amorphous C80Y20 oxynitride with 48% N
functional: ML-r2SCAN with HSE06's shift
remark: a learned potential made the glass; this method failed a lab check
estimated Tauc bandgap E_g: 3.91 eV